formula  space group  system  method  remark  result
(210) AlW3 surface  Pm-3n  -  ML-RPBE  -  E_ads of OH (RPBE) -1.17 eV
AgMg (110) bonded to GaN (11−20)  -  -  ML-r²SCAN+rVV10 with HSE06 band edges  -  n-SBH 1.30 eV
SbClO5  C2/c  -  ML-HSE06  -  estimated band-gap energy 4.40 eV
cubic MgPd (110) on a cubic MgO (100) substrate  -  -  ML-r²SCAN+rVV10 with HSE06 band edges  this method failed a lab check  n-SBH 3.16 eV
Ga4Sr4Ge3As2Se9  P3  -  ML-r²SCAN  -  ε(0) 14.2
Hf4MnAg3  P4/mmm  (100) surface  an ML model of the study of adsorption in HSE06+D4 (starting from r²SCAN's structures)  -  S adsorption energy (HSE06+D4) -3.79 eV
MgCuAl2Se4  P2  -  ML-r²SCAN  -  r2SCAN electronic dielectric constant 5.80
(110) InPd2Au2 surface  C2/c  -  ML-r²SCAN  -  work function Φ 4.76 eV
(001) Cu2Zr surface  Cmme  -  ML-r²SCAN  -  work function Φ 4.47 eV
GaAl3O5  P21/c  -  ML-r²SCAN  -  estimated band-gap energy 2.34 eV
Pt2NiTe3  C2/m  -  ML-r²SCAN  -  rigidity modulus 18.2 GPa
V2BaO5  C2/m  -  ML-r²SCAN+U  -  estimated band-gap energy 1.02 eV
As42Te31Ge15Sb12 glass  -  -  an ML model of a learned potential  -  density ρ 5.28 g/cm3
In0.875Ga0.125As/MgS0.1875Se0.75Te0.0625 heterojunction on a (001) ZnSe0.25Te0.75 substrate  -  -  ML-HSE06+SOC  this method failed a lab check  barrier height for holes going from In0.875Ga0.125As to MgS0.1875Se0.75Te0.0625 1.52 eV
Dy2O3  Ia-3  Fe substituting for Dy, growth conditions most conducive to defect formation  ML-r²SCAN with HSE06 band edges  further charges may be stable  ΔH_f (E_F = E_VBM + E_g/2) 1.47 eV
Au (001) bonded to BeO (11−20)  -  -  ML-r²SCAN+rVV10 with HSE06 band edges  -  n-SBH 5.59 eV